C2/m Al2O3(100) on I-42d CdGeAs2(100) by ML-r2SCAN+rVV10 with HSE06 band edges -> valence band offset ΔEv (positive if lower in CdGeAs2) -3.52 eV
YCrO3(001)/BaMg2Bi2(10-11) heterojunction by ML-r2SCAN+rVV10 with HSE06 band edges -> valence band offset ΔEv (positive if lower in BaMg2Bi2) -2.91 eV
CaTiO3(100)/Sc2Se3(001) heterojunction by ML-r2SCAN+rVV10 with HSE06 band edges -> valence band offset ΔEv (positive if lower in Sc2Se3) -2.56 eV
HgCdTe2(112) [zincblende (110)]/4H SiC(0001)A heterojunction by ML-r2SCAN+rVV10 with HSE06 band edges -> valence band offset ΔEv (positive if lower in SiC) 1.06 eV
ZnFe2O4(100)/hexagonal CuAlO2(10-10) heterojunction by ML-r2SCAN+rVV10 with HSE06 band edges -> valence band offset ΔEv (positive if lower in CuAlO2) -1.00 eV
P3121 Te(10-10) on P3121 BeF2(10-10) by ML-r2SCAN+rVV10 with HSE06 band edges -> valence band offset ΔEv (positive if lower in BeF2) 6.91 eV
V2O5(001)/LaVO4(010) heterojunction by ML-r2SCAN+rVV10 with HSE06 band edges -> valence band offset ΔEv (positive if lower in LaVO4) -1.68 eV
Si(110)/Cs2HgO2(001) heterojunction by ML-r2SCAN+rVV10 with HSE06 band edges -> valence band offset ΔEv (positive if lower in Cs2HgO2) 0.24 eV
NdNbO4(22-1)/AcOBr(001) heterojunction by ML-r2SCAN+rVV10 with HSE06 band edges (remark: 4f levels left out) -> valence band offset ΔEv (positive if lower in AcOBr) -0.52 eV
CaS(100)/KErS2(10-14) heterojunction by ML-r2SCAN+rVV10 with HSE06 band edges (remark: 4f levels left out) -> valence band offset ΔEv (positive if lower in KErS2) -0.09 eV
CaF2(111)/tetragonal BaTiO3(110) heterojunction by ML-r2SCAN+rVV10 with HSE06 band edges -> valence band offset ΔEv (positive if lower in BaTiO3) -2.92 eV
Bi2O2Te(103)/RbTmS2(0001) heterojunction by ML-r2SCAN+rVV10 with HSE06 band edges (remark: 4f levels left out) -> valence band offset ΔEv (positive if lower in RbTmS2) -0.46 eV
NaHF2(01-12)/SrF2(110) heterojunction by ML-r2SCAN+rVV10 with HSE06 band edges -> valence band offset ΔEv (positive if lower in SrF2) -0.97 eV
R-3m CaGa2As2(10-14) on Pm-3m SrTiO3(110) by ML-r2SCAN+rVV10 with HSE06 band edges -> valence band offset ΔEv (positive if lower in SrTiO3) 3.77 eV
KZnF3(100)/PrN(100) heterojunction by ML-r2SCAN+rVV10 with HSE06 band edges (remark: 4f levels left out) -> valence band offset ΔEv (positive if lower in PrN) -3.87 eV
Fm-3m LuN(100) on R-3 NiTiO3(0001) by ML-r2SCAN+rVV10 with HSE06 band edges -> valence band offset ΔEv (positive if lower in NiTiO3) 2.81 eV
YPtSb(100)/ScAlN2(010) [wurtzite (10-10)] heterojunction by ML-r2SCAN+rVV10 with HSE06 band edges -> valence band offset ΔEv (positive if lower in ScAlN2) 2.35 eV
Ca3SnO(100)/Cs2SeCl6(100) (Fm-3m) heterojunction by ML-r2SCAN+rVV10 with HSE06 band edges -> valence band offset ΔEv (positive if lower in Cs2SeCl6) 3.27 eV
Bi2Al4O9(100)/Ag3PS4(010) heterojunction by ML-r2SCAN+rVV10 with HSE06 band edges -> valence band offset ΔEv (positive if lower in Ag3PS4) -0.46 eV
CaMg2Bi2(0001)/GaAs(111)B heterojunction, fit 2 by ML-r2SCAN+rVV10 with HSE06 band edges -> valence band offset ΔEv (positive if lower in GaAs) 0.44 eV
P21/m PbTi3O7(001) on I-42d CuAlS2(110), fit 2 by ML-r2SCAN+rVV10 with HSE06 band edges -> valence band offset ΔEv (positive if lower in CuAlS2) -1.47 eV
AlN(11-20)/cubic PbTiO3(100) heterojunction by ML-r2SCAN+rVV10 with HSE06 band edges -> valence band offset ΔEv (positive if lower in PbTiO3) 0.21 eV
La2Pd2O5(100)/hexagonal MoTe2(0001) heterojunction by ML-r2SCAN+rVV10 with HSE06 band edges -> valence band offset ΔEv (positive if lower in MoTe2) -0.64 eV
Te(10-10)/trigonal Si3N4(10-10) heterojunction by ML-r2SCAN+rVV10 with HSE06 band edges -> valence band offset ΔEv (positive if lower in Si3N4) 1.77 eV